# Surrogate-model predictions for real and hypothetical materials

* LaScO3/PbTiO3 interface (substrate: LaLuO3(001)): an ML model of a dielectric-dependent hybrid+SOC (remark: this method failed a lab check) VBM of LaScO3 relative to PbTiO3 -0.99 eV
* C2/m TaSb2(20-1) on Fm-3m MgO(100): ML-r2SCAN+rVV10 (remark: this method failed a lab check) work of separation 0.40 J m-2
* CsRbSnTeSeS (P-1), temperature: 300: ML-r2SCAN+rVV10 r2SCAN-BTE orientationally averaged lattice thermal conductivity at room temperature in the isotopically pure limit 0.323 W/m·K
* ScRu/GaN(10-10) interface: ML-r2SCAN with HSE06 band edges (remark: this method failed a lab check) φBn 0.83 eV
* Hf14Al4Si3C2 (C2/c), Vac_{C} migration, path: the easiest: ML-r2SCAN on a learned potential's paths migration barrier Em 3.55 eV
* NaMn4IBr12 (C2/c): ML-hybrid DFT (HSE06) estimated VBM–CBM gap 0.10 eV
* Mg3Zn7F20 (P2/m): ML-DFT (r2SCAN) shear modulus 39.6 GPa
* Ba2LaGa2Se2OF5 (Cm): ML-r2SCAN+U (remark: without LO-TO splitting) ω_max(Γ) 546 1/cm
* InCdZnO2(PO4) (Pnma), (301) surface plane: ML-DFT (PBEsol) ionization potential 6.53 eV
* Cs2CuTaSe4 (P1), antisite Ta on the Cs sublattice: ML-hybrid DFT (HSE06) (remark: further charges may be stable) (0/-) thermodynamic transition level above the valence band edge 2.42 eV
* amorphous Ta0.42Zn0.31Nb0.27O2.035: ML-r2SCAN+rVV10 (remark: a learned potential made the glass) formation energy -2.69 eV/atom
* KBaAsS4 (P21/m): ML-r2SCAN+rVV10 conduction-band effective mass 0.81 m_e
* I4/mmm TiH2(101) on I4/mcm CuAl2(110): ML-r2SCAN+rVV10 (remark: this method failed a lab check) work of separation 1.97 J m-2
* (107)-oriented Sr2Ca2Zn3As3F5 surface (P4/nmm): ML-DFT (r2SCAN) ionization potential 3.40 eV
* Rb3GdSb2O6 (P-3m1): ML-DFT (r2SCAN) ε_elec from r2SCAN 3.45
* Y3CuTe5 (Pmn21): ML-DFT (r2SCAN) static dielectric constant 18.6
* amorphous Al79Si18La3 oxynitride with 22% N: ML-DFT (r2SCAN) (remark: a learned potential made the glass) estimated bandgap with tail states 3.30 eV
* (041)-oriented GaSe3 surface (Cmcm): ML-r2SCAN+rVV10 specific surface energy 0.18 J m-2
* zinc-blende palladium hydride: ML-DFT (PBEsol) resistivity ρ at 300 K 9.3 μΩ·cm
* amorphous Si0.52Sr0.35B0.13O1.585: ML-r2SCAN+rVV10 (remark: a learned potential made the glass) formation energy -3.08 eV/atom
* amorphous SiMgYOxNy (Si:Mg:Y = 64:24:12, O:N = 95:5): an ML model of a learned potential mass density 2.83 g/cc
* Ba2Zn15Al2 (C2/m), neutral Zn vacancy defect, Zn-rich: ML-r2SCAN+rVV10 ΔEf 0.58 eV
* (201)-oriented Zr10Ti2AgCN8 surface (P4/mmm): ML-DFT (r2SCAN) work function φ 2.90 eV
* (31-1)-oriented Y6C3Te2 surface (C2/m): ML-r2SCAN+rVV10 work function φ 2.95 eV
* Nd5GeS4 (I4/m): ML-DFT (r2SCAN) shear modulus 49 GPa
* ScHfV2 (Cmmm): ML-DFT (r2SCAN) shear modulus 44.8 GPa
* ordered Zn0.25Cd0.75Te (I-42m): ML-r2SCAN and r2SCAN+rVV10 static dielectric constant 10.5
* SnO2(100) [P42/mnm]/LaCuO3(01-12) [R-3c] stack, coincidence cell 2: ML-r2SCAN+rVV10 (remark: this method failed a lab check) work of separation 2.06 J m-2
* amorphous Sb39As25Te36: ML-r2SCAN+rVV10 (remark: a learned potential made the glass) mass density 5.80 g/cc
* PtTe2/GaAs(001) interface: ML-DFT (r2SCAN) areal energy density of the interface 0.65 J m-2
* Rb2Zr3OF12 (Cm): ML-DFT (r2SCAN) formation enthalpy -3.85 eV/atom
* AlxGa1−xP (x = 0.5625)/InxAl1−xAs (x = 0.125) interface (substrate: AlAs0.4375P0.5625(001)): ML-HSE06+SOC (remark: this method failed a lab check) CBM of In0.125Al0.875As relative to Al0.5625Ga0.4375P 0.07 eV